Surrogate-model predictions

- α-alumina (R-3c), Zr(Al)–C(i) center: surrogate DFT-HSE06 (remark: shallow levels aren't counted) (-2/-3) triple acceptor level above the valence band 7.62 eV
- hafnium oxide (HfO2) (Pca21), Sr(Hf)–Na(i) center: ML-predicted DFT-HSE06 (remark: shallow levels aren't counted) (+2/+1) double donor level above the valence band 0.54 eV
- 3C-silicon carbide, magnesium hopping between interstitial positions, q = +2: ML-DFT-r2SCAN migration barrier 2.53 eV
- silicon (Si), Ag(Si)–Ge(Si) center: ML-predicted DFT-HSE06 binding energy of the complex ((Ag(Si)–Ge(Si))[0] formed from Ag(Si)[0] + Ge(Si)[0], positive if bound) 0.11 eV
- wurtzite GaN (P63mc), Al on Ga's site next to As on Ga's site: ML-estimated DFT-HSE06 binding energy of the complex (neutral pair from neutral constituents, positive if bound) 0.06 eV
- β-silicon nitride, chromium hopping between interstitial positions, q = +3: ML-estimated DFT-r2SCAN migration barrier 0.48 eV
- indium phosphide (InP), B(In)–F(P) center: ML-estimated DFT-HSE06 (remark: shallow levels aren't counted) (+2/0) transition level above the valence band 0.98 eV
- alpha-quartz silica, Y(Si)–V(O) center: ML-predicted DFT-HSE06 (remark: shallow levels aren't counted) (+1/-1) transition level above the valence band 4.46 eV
- aluminum nitride (AlN), vacancy-mediated chlorine diffusion on the nitrogen sublattice, q = +3: estimated DFT-r2SCAN migration barrier 4.56 eV
- monoclinic zirconia, tin hopping between interstitial positions, q = +2: ML-predicted DFT-r2SCAN migration barrier 2.47 eV
- zinc oxide (ZnO), arsenic hopping between interstitial positions, q = +5: estimated DFT-r2SCAN migration barrier 1.99 eV
- h-BN (P63/mmc), Sr on B's site next to interstitial H: ML-DFT-HSE06 (remark: shallow levels aren't counted) (+1/0) donor level above the valence band 0.91 eV
- hexagonal lanthanum oxide, W(La)–Fe(i) center: ML-predicted DFT-HSE06 (remark: shallow levels aren't counted) (+3/+2) triple donor level below the conduction band 2.51 eV
- zinc selenide (ZnSe), S(Se)–S(Se) center: ML-estimated DFT-HSE06 binding energy of the complex (Fermi energy at the valence band edge, positive if bound) 0.06 eV
- zinc-blende SiGe (F-43m), C on Si's site next to Sc on Si's site, an ordered alloy: ML-DFT-HSE06 binding energy of the complex (neutral pair from neutral constituents, positive if bound) 0.24 eV